Q: What does ML-r2SCAN give for ScCuZn11 [C2/m]?
A: The imaginary dielectric function ε2 (interband only) at 1.5 eV is 25.

Q: What does ML-r2SCAN give for Ba3As4Zn2 [C2/m]?
A: The imaginary dielectric function ε2 (interband only) at 1.5 eV is 2.5.

Q: What does ML-r2SCAN give for Ba4Cu2Rh [C2/m]?
A: The imaginary dielectric function ε2 (interband only) at 1.5 eV is 16.

Task: estimate the ML-r2SCAN result for Ge2NiRh3 [P21/m].
Answer: imaginary dielectric function ε2 (interband only) at 1.5 eV 28